Within ML-DFT-r2SCAN, Fe<sub>3</sub>RhS<sub>11</sub>Ta [C222<sub>1</sub>] is found to have a bulk elastic modulus of 85 GPa.